Machine-learning estimates, not calculations

RuAl(110) bonded to Nb-terminated Nb$_2$AlC(0001) (211 MAX structure) | ML-r2SCAN+rVV10 (remark: this method has passed no lab check, and failed one on pairs that react) | work of separation 5.1 J/m²
Rh(001) bonded to CdF$_2$(110) (fluorite structure) | ML-r2SCAN+rVV10 (remark: this method failed a lab check: a work of adhesion's change between two substrates) | work of separation 1.4 J/m²
Pb(111) on ZrN(001) (rock salt structure) | ML-r2SCAN+rVV10 (remark: this method has passed no lab check, and failed one on pairs that react) | work of separation 1.2 J/m²
film of hexagonal ZrNi$_3$(10$\bar{1}$0) on bcc Na(100) | ML-r2SCAN+rVV10 | work of separation 1.4 J/m²
film of fcc Cu(110) on trigonal CaI$_2$(0001) | ML-r2SCAN+rVV10 (remark: this method failed a lab check: work of separation) | work of separation 0.4 J/m²
Os(0001) on Li2O(111) (antifluorite structure) | ML-r2SCAN+rVV10 (remark: this method failed a lab check: a work of adhesion's change between two substrates) | work of separation 0.8 J/m²
film of cubic Ir(100) on cubic AlAs(110) | ML-r2SCAN+rVV10 (remark: this method failed a lab check: work of separation) | work of separation 4 J/m²
film of orthorhombic LiC(101) on trigonal Sm$_2$O$_2$Se(01$\bar{1}$1) | ML-r2SCAN+rVV10 | work of separation 0.8 J/m²
P-6m2 TaN(10-10) on Fdd2 PdF4(010) | ML-r2SCAN+rVV10 (remark: this method failed a lab check: work of separation) | work of separation 4.2 J/m²
film of pyrochlore Bi$_2$Ru$_2$O$_7$(110) on α-Th(110) | ML-r2SCAN+rVV10 | work of separation 6.1 J/m²
film of cubic HfW$_2$(110) on TaN(10$\bar{1}$1) (P$\bar{6}$2m) | ML-r2SCAN+rVV10 | work of separation 4.1 J/m²
Pd(001) bonded to MgO(001) (rock salt structure) | ML-r2SCAN+rVV10 (remark: this method failed a lab check: a work of adhesion's change between two substrates) | work of separation 1 J/m²
P213 RhSi(100) on Fm-3m Co(100) | ML-r2SCAN+rVV10 | work of separation 3.7 J/m²
Ce(111) on ZnGa2O4(001) (spinel structure) | ML-r2SCAN+rVV10 (remark: this method failed a lab check: a work of adhesion's change between two substrates) | work of separation 2.1 J/m²
film of tetragonal Y$_2$BiO$_2$(101) on cubic LaNi$_2$(100) | ML-r2SCAN+rVV10 | work of separation 2.1 J/m²
film of tetragonal MoO$_2$(101) on CaCu5-type ThIr$_5$(10$\bar{1}$0) | ML-r2SCAN+rVV10 | work of separation 2.9 J/m²